Estimates, from a fitted model

Columns: ML-estimated high-frequency dielectric constant; ML-estimated rigidity [GPa]
Ca0.6Ba0.4O 3.61, 56
BaCdCr$_2$O$_8$ 3.97, 22.1
PbCo$_2$V$_2$O$_{1.6}$S$_{6.4}$ 8.5, 19.4
Ga$_7$P$_3$O$_{18}$ 3.03, 66
Ba$_2$RuVO$_{0.6}$S$_{5.4}$ 7.2, 19.7
HfBr3 8.0, 9.5
europium triiodide (R$\bar{3}$, No. 148) 5.4, 7.9
InAgPt$_{12}$Se$_3$S$_{11}$ 11.7, 29.7